| Compound | Symmetry | Case | Functional | Remark | Result |
|---|---|---|---|---|---|
| MoTiSc | No. 74 | (121) surface plane | ML-r2SCAN meta-GGA | - | work function 3.59 eV |
| ordered In0.5Ga0.5S | No. 10 | - | ML-r2SCAN meta-GGA | - | bulk modulus 23.3 GPa |
| Ba2Ge | No. 62 | Sr on the Ba site | ML-HSE06 hybrid DFT | further charges may be stable | transition level above valence band (+1/0) 0.01 eV |
| ZnBeS2 | No. 160 | S monovacancy, in the growth that favours it most | ML-r²SCAN+rVV10 with HSE06 band edges | further charges may be stable | formation energy with Fermi level in mid gap 1.89 eV |